Properties predicted by machine learning for materials that may not exist

With ML-r2SCAN, we obtain for Mn3Fe6Pt11 [I4mm] a lead of parallel spins over the best other order of -23 meV per magnetic atom.

With ML-r²SCAN+U+rVV10, we obtain for Na4CrO5 [I4] a lead of parallel spins over the best other order of 0 meV per magnetic atom.

Calculations on In3VO6 [R-3] with ML-HSE06 yield a lead of parallel spins over the best other order of -2 meV per magnetic atom.

With ML-r²SCANh, we obtain for Co3PdO6 [P2/m] a lead of parallel spins over the best other order of -9 meV per magnetic atom.

With ML-r²SCAN+U+rVV10, we obtain for NiVO4 [I4_1md] a lead of parallel spins over the best other order of 11 meV per magnetic atom.

Calculations on Lu2Fe3Bi(PO4)6 [R3] with ML-r²SCAN+U+rVV10 yield a lead of parallel spins over the best other order of -7 meV per magnetic atom.

With ML-r2SCAN, we obtain for Cr3Sn4Sb3O20 [Cmm2] a lead of parallel spins over the best other order of -3 meV per magnetic atom.

Calculations on Mn7GeO16 [Cmmm] with ML-r²SCAN+U yield a lead of parallel spins over the best other order of -21 meV per magnetic atom.

With ML-HSE06, we obtain for TaMn2Ag3Sb6O15 [C2/m] a lead of parallel spins over the best other order of -8 meV per magnetic atom.

Calculations on Li2Cr(CO3)(PO4) [P2_1] with ML-r²SCAN+U yield a lead of parallel spins over the best other order of -2 meV per magnetic atom.

With ML-r2SCAN, we obtain for MnNiSn [F-43m] a lead of parallel spins over the best other order of 66 meV per magnetic atom.

With ML-HSE06, we obtain for CsCuO2 [P41212] a lead of parallel spins over the best other order of -13 meV per magnetic atom.

With ML-r2SCAN, we obtain for K3OsTa2O9 [P-3m1] a lead of parallel spins over the best other order of -173 meV per magnetic atom.

With ML-r²SCAN+U, we obtain for cobalt oxide hydroxide (CoO2H) [Cmcm] a lead of parallel spins over the best other order of -14 meV per magnetic atom.

With ML-r²SCAN+U, we obtain for MgNiZrO4 [Pmma] a lead of parallel spins over the best other order of -31 meV per magnetic atom.

Calculations on Hf2NbMoO8 [R32] with ML-r2SCAN yield a lead of parallel spins over the best other order of -8 meV per magnetic atom.

With ML-r2SCAN, we obtain for Mg3CoNiMn [F-43m] a lead of parallel spins over the best other order of 4 meV per magnetic atom.

With ML-r2SCAN, we obtain for Sr3Fe2SeO9 [C2/m] a lead of parallel spins over the best other order of -205 meV per magnetic atom.

With ML-r2SCAN, we obtain for YMnCoC2 [I-4m2] a lead of parallel spins over the best other order of -2 meV per magnetic atom.

With ML-r²SCAN+U, we obtain for SrMn8Fe15O32 [P-1] a lead of parallel spins over the best other order of -162 meV per magnetic atom.

With ML-r2SCAN, we obtain for MnCrTe2 [Fmmm] a lead of parallel spins over the best other order of -100 meV per magnetic atom.

Calculations on Ag24RuP7Te32 [Cm] with ML-r²SCAN+rVV10 yield a lead of parallel spins over the best other order of -2 meV per magnetic atom.

With ML-r²SCAN+U, we obtain for NiZn3O6 [R3] a lead of parallel spins over the best other order of 0 meV per magnetic atom.

With ML-r2SCAN, we obtain for BaIr4B4 [P4_2/n] a lead of parallel spins over the best other order of 1 meV per magnetic atom.